Provenance: each value below was estimated by a machine-learned model emulating the named method, and none was calculated or measured. Some random noise has been added.

The neutral-pair binding energy (positive when the pair is more stable than its separate neutral parts) for the nearest-neighbour configuration of B at an interstitial site and substitutional Pd in germanium, according to estimated HSE06, is 3.0 eV.
The short answer is that the estimated HSE06 pair dissociation energy (energy needed to split the neutral pair into isolated neutral defects) for a complex of O on the Si sublattice and Br at a site normally held by Ge at nearest-neighbour separation in SiGe (F-43m) is 2.77 eV.
In the estimated HSE06 description of Sb substituting for Ge and the Nb interstitial on neighbouring sites in germanium, the binding energy (neutral pair relative to its separate neutral parts, positive if bound) is 0.3 eV.
The predicted pair dissociation energy (energy needed to split the neutral pair into isolated neutral defects) for the nearest-neighbour pair of one Br atom in place of a host Ge atom and the Nb interstitial in SiGe (F-43m), using estimated HSE06, is 1.92 eV.
